Machine-learning estimates, not calculations

| Crystal | Functional | Remark | Work of separation [J/m2] |
|---|---|---|---|
| film of orthorhombic Nb3B4(001) on cubic Cu3TaS4(110) | estimated r2SCAN+rVV10 | this method failed a lab check: work of separation | 1.82 |
| film of hexagonal Be(10-10) on rhombohedral BaSiF6(10-10) | estimated r2SCAN+rVV10 | this method failed a lab check: work of separation | 0.37 |